# Properties predicted by machine learning for possibly hypothetical materials (not calculations)

compound & space group & system & method & defect formation enthalpy ΔH_f [eV] \\
\hline
Fe6Si5 & P21/m & neutral Fe vacancy, Fe-rich & ML-r2SCAN & 1.01 \\
Zr2GePb3O9 & Pbcn, orthorhombic & neutral point defect V(O), under oxygen-rich conditions & ML-r2SCAN & 4.27 \\
ordered K1.5Li1.5In3Hg2Te8 & P-4, tetragonal & neutral point defect V(Li), under lithium-rich conditions & ML-r²SCAN+rVV10 & 2.33 \\
TaCu3O4 & Pnma, orthorhombic & neutral point defect V(O), under oxygen-rich conditions & ML-r2SCAN & 4.04 \\
TiSrO3 & P4mm, tetragonal & neutral point defect V(Sr), under strontium-rich conditions & ML-r2SCAN & 9.36 \\
TlPb5K9Te5 & I-4, tetragonal & neutral point defect V(Te), under tellurium-rich conditions & ML-r²SCAN+rVV10 & 3.38 \\
Sc2Y5S8 & Immm, orthorhombic & neutral point defect V(S), under sulfur-rich conditions & ML-r2SCAN & 4.75 \\
Ni5Ba6O15 & R32, rhombohedral & neutral point defect V(O), under oxygen-rich conditions & ML-r2SCAN & 1.34 \\